Estimated by a model fitted to DFT

- film of platinum(001) on B-terminated aluminium diboride-structured magnesium diboride (10−14): ML-estimated r2SCAN+rVV10 (remark: this method has passed no lab check, and failed one on pairs that react) interfacial work of separation 4.3 J m⁻²
- monoclinic Ni3Sn4(100)/rhombohedral KNdS2(0001) interface: ML-estimated r2SCAN+rVV10 (remark: this method failed a lab check: work of separation) interfacial work of separation 0.5 J m⁻²
- cubic CuAu3(110)/rhombohedral barium hexafluoronickelate(IV) (11-20) interface: ML-estimated r2SCAN+rVV10 (remark: this method failed a lab check: work of separation) interfacial work of separation 1.2 J m⁻²
- cubic TmTl(110)/tetragonal Zr3Si(100) interface: ML-estimated r2SCAN+rVV10 interfacial work of separation 2.5 J m⁻²
- cubic HoHg(110)/hexagonal pentatitanium trisilicide (10-10) interface: ML-estimated r2SCAN+rVV10 interfacial work of separation 3 J m⁻²
- hexagonal thulium(10-10)/tetragonal Ba4Sb2O(001) interface: ML-estimated r2SCAN+rVV10 (remark: this method failed a lab check: work of separation) interfacial work of separation 1.1 J m⁻²
- trigonal tantalum hemicarbide (0001)/tetragonal protactinium(110) interface: ML-estimated r2SCAN+rVV10 interfacial work of separation 4.6 J m⁻²
- P63/mmc PtSn(10-11) on Pnnm PtO2(110): ML-estimated r2SCAN+rVV10 (remark: this method failed a lab check: work of separation) interfacial work of separation 2.6 J m⁻²
- cubic ruthenium diselenide (100)/tetragonal Cu2CdSiTe4(001) interface: ML-estimated r2SCAN+rVV10 interfacial work of separation 1 J m⁻²
- hexagonal tantalum disilicide (10-10)/orthorhombic LiC(101) interface: ML-estimated r2SCAN+rVV10 (remark: this method failed a lab check: work of separation) interfacial work of separation 1.4 J m⁻²
- cubic titanium nitride (100)/cubic YPd3(111) interface: ML-estimated r2SCAN+rVV10 interfacial work of separation 2 J m⁻²
- P21/m ZrTe3(001) on F-43m GaSb(100): ML-estimated r2SCAN+rVV10 (remark: this method failed a lab check: work of separation) interfacial work of separation 0.4 J m⁻²